Surrogate-model predictions

SrPd5(10-10)/Mo2B(001) by estimated r²SCAN+rVV10 -> interfacial work of separation 4.4 J/m^2